Machine-learning estimates, not calculations

Formula & Symmetry & Case & Functional & Remark & Result \\
\hline
diamond cubic silicon & Fd3̄m & F interstitial adjacent to a vanadium interstitial & ML-hybrid DFT (HSE06) & shallow levels aren't counted & charge-state transition level (2+/+) referenced to the VBM 0.05 eV \\
monoclinic ZrO2 & - & nearest-neighbour configuration of Al occupying one Zr site and one B atom in place of a host Zr atom & ML-estimated HSE06 & - & binding energy (positive if they attract) (between neutral defects) 1.39 eV \\
wurtzite GaN & - & complex of the Y_Ga substitutional defect and an empty Ga lattice site at nearest-neighbour separation & ML-estimated HSE06 & shallow levels aren't counted & energy of the -1/-2 transition below the conduction band bottom 1.4 eV \\
HfO2 & - & diffusing Cr interstitials, q = +2, polar orthorhombic & ML-HSE06 & - & migration barrier 2.97 eV \\